Machine-learning estimates for real and hypothetical materials

compound & theory & remark & φ$_{Bn}$ [eV] \\
\hline
VPt$_3$ on AlN(0001) & ML-r2SCAN with HSE06 band edges & this method failed a lab check & 3.37 \\